Surrogate-model predictions

crystal	theory	remark	ideal work of separation [J m⁻²]
film of Fm-3m ThSe(100) on P6_3/mmc C(0001)	ML-predicted r²SCAN+rVV10	-	0.37
film of I4_1/amd YSi2(001) on Pm-3m SrTl(110)	ML-predicted r²SCAN+rVV10	-	1.54
Cmcm InI(010) on R-3 BaSnF6(01-12)	ML-predicted r²SCAN+rVV10	-	0.28
film of P4/mbm Hf3Ge2(110) on P-6m2 LiPd(0001)	ML-predicted r²SCAN+rVV10	-	3.86
film of Pm-3m SrTiO3(110) on Cmc2_1 Bi2SiO5(110)	ML-predicted r²SCAN+rVV10	-	1.16
Fd-3m HfMo2(110) on Fm-3m CoSi2(110)	ML-predicted r²SCAN+rVV10	-	5.06
film of Cmcm HfSi2(010) on Pm-3m LaAlO3(110)	ML-predicted r²SCAN+rVV10	this method failed a lab check: work of separation	1.89
Fm-3m TiN(100) on Pa-3 MgSe2(100)	ML-predicted r²SCAN+rVV10	this method failed a lab check: work of separation	0.78
film of Pm-3m VTc(111) on R-3m Bi2Te3(0001)	ML-predicted r²SCAN+rVV10	this method failed a lab check: work of separation	2.4
film of Pnma LaRhO3(001) on I4mm BaSrTi2O6(100) [perovskite (110)]	ML-predicted r²SCAN+rVV10	-	2.83
Mo(110) on HfO2(210) (polar orthorhombic hafnia type)	ML-predicted r²SCAN+rVV10	this method failed a lab check: a work of adhesion's change between two substrates	1.8
P4/mmm NbRu(101) on Fd-3m Si(110)	ML-predicted r²SCAN+rVV10	this method failed a lab check: work of separation	4.06